Machine-learning estimates, not calculations

## HfO2 (space group Pca21), W_Hf substitution beside beryllium in place of one hafnium atom
estimated HSE06 results
remark: shallow levels aren't counted
ε(+1/0) referenced to the valence band edge: 1.08 eV

## Si2N2O (space group Cmc21), S_O-Ni_i pair
ML-HSE06 results
complex binding energy for total charge +2: 0.17 eV

## SiGe, ordered as zinc blende (the real alloy is random), single Ag atom replacing Si in the first coordination shell of one F atom in an interstitial position
ML-HSE06 results
energy gain upon Ag_Si(0) + F_i(-1) → Ag_Si–F_i(-1): 0.54 eV

## zinc-blende SiC, F_C-O_C complex
ML-predicted HSE06 results
binding energy (positive if they attract) (between neutral defects): 1.24 eV

## TiO2 (space group P42/mnm), +3 state of W(i), rutile
estimated r2SCAN results
migration enthalpy: 1.97 eV

## HfSiO4, interstitial Au atoms in charge state +3, zircon-type
ML-predicted r2SCAN results
migration barrier: 0.9 eV

## GaN, F interstitial in charge state +1, wurtzite
ML-estimated HSE06 results
energy barrier for diffusion (excluding formation): 2.16 eV

## hexagonal La2O3, migration of the vanadium interstitial, charge state +1
estimated r2SCAN results
migration barrier: 1.28 eV

## C (space group Fd-3m), one Fe atom in place of a host C atom with the Se-on-C substitution as its nearest neighbour
ML-predicted HSE06 results
charge-neutral pair binding energy: 2.97 eV

## WSe2 (space group P63/mmc), mobile interstitial Sc with charge +3, bulk 2H
surrogate HSE06 results
energy barrier for diffusion (excluding formation): 1.32 eV

## alpha-Al2O3 (space group R-3c), one C atom in place of a host Al atom immediately neighbouring an extra Cu atom between lattice sites
estimated HSE06 results
binding energy (positive if they attract) (C_Al(+1) + Cu_i(+3) → C_Al–Cu_i(+4)): 0.3 eV

## zircon, ZrSiO4, nearest-neighbour pair of a single Zr vacancy and one Mn atom in place of a host Si atom
estimated HSE06 results
binding energy (positive if they attract) (between neutral defects): 2 eV